ML-r²SCAN predicts that AlHf2Pt9 (space group P4/mmm) has an interband ε2 (1.5 eV) of 27.

ML-r²SCAN gives MnRh2Ga3 (space group P4/mmm) an interband ε2 (1.5 eV) of 23.

ML-r2SCAN+rVV10 gives As2Te (space group P-3m1) an interband ε2 (1.5 eV) of 53.

ML-r²SCAN predicts that Y2PtIn6 (space group P-3m1) has an interband ε2 (1.5 eV) of 27.

ML-r²SCAN gives intermetallic SrEr4Sc4 (space group P2/m) an interband ε2 (1.5 eV) of 22.

ML-r2SCAN+rVV10 gives As2Se (space group P-3m1) an interband ε2 (1.5 eV) of 21.

ML-r²SCAN predicts that the yttrium iron nitride Y4FeN4 (space group I4/m) has an interband ε2 (1.5 eV) of 7.

ML-r²SCAN gives intermetallic Mn2Zn2Al (space group Cmmm) an interband ε2 (1.5 eV) of 25.

ML-r²SCAN gives La4Zn9Sn2B2Pt3 (space group Pnma) an interband ε2 (1.5 eV) of 26.

ML-r²SCAN predicts that the copper nickel arsenide CuNi2As2 (space group I4/mmm) has an interband ε2 (1.5 eV) of 21.

ML-r²SCAN predicts that WN (tungsten mononitride) (space group P-6m2) has an interband ε2 (1.5 eV) of 9.

ML-r²SCAN predicts that intermetallic IrAu (space group P-6m2) has an interband ε2 (1.5 eV) of 35.

ML-r²SCAN predicts that intermetallic Tl3In (space group Cmmm) has an interband ε2 (1.5 eV) of 23.

ML-r²SCAN predicts that the titanium nickel silicide Ti2Ni2Si (space group P4/mbm) has an interband ε2 (1.5 eV) of 34.

ML-r²SCAN gives intermetallic NiPd3Rh4 (space group I4/mmm) an interband ε2 (1.5 eV) of 37.

ML-r²SCAN gives intermetallic NiRhIr6 (space group P4/mmm) an interband ε2 (1.5 eV) of 54.

ML-r²SCAN gives intermetallic V13Cr6W5 (space group P1) an interband ε2 (1.5 eV) of 31.

ML-r²SCAN gives Fr2K(CO3)2 (space group C2/m) an interband ε2 (1.5 eV) of 0.40.

ML-r²SCAN predicts that Mg2Tc24Hg4P3 (space group P3m1) has an interband ε2 (1.5 eV) of 42.

ML-r²SCAN gives the gallium germanide Ga3Ge (space group Pm-3m) an interband ε2 (1.5 eV) of 35.

ML-r²SCAN predicts that intermetallic VPt2Ir8 (space group C2/m) has an interband ε2 (1.5 eV) of 56.

ML-r²SCAN predicts that CaIrGeSi2 (space group I4mm) has an interband ε2 (1.5 eV) of 30.

ML-r²SCAN predicts that intermetallic La2ZrRh4Bi3 (space group P-4m2) has an interband ε2 (1.5 eV) of 18.

ML-r²SCAN predicts that the barium molybdenum nickel phosphide BaMoNiP2 (space group I-4m2) has an interband ε2 (1.5 eV) of 15.